# Learned estimates of DFT results for real and hypothetical materials (not calculations)

Calculations on amorphous Se0.41Te0.35Ge0.24 with ML-r2SCAN (remark: a learned potential made the glass) yield a static dielectric constant of 13.9.